Surrogate-model predictions for known or invented materials (not first-principles results)

Q: What does ML-hybrid DFT (HSE06) give for Hg3Cd2Te5 (space group R3m)?
A: The predicted E<sub>gap</sub> is 0.4 eV.

Task: estimate the ML-hybrid DFT (HSE06) result for Cs2KCeCl6 (space group Fm-3m).
Answer: predicted E<sub>gap</sub> 4.6 eV

Q: What does ML-hybrid DFT (HSE06) give for B<sub>5</sub>As<sub>3</sub>Se<sub>3</sub> (space group #9)?
A: The predicted E<sub>gap</sub> is 2.0 eV.

Q: What does ML-DD-RSH-CAM with spin-orbit coupling give for Bi2CdS4 (space group R-3m)?
A: The predicted E<sub>gap</sub> is 1.2 eV.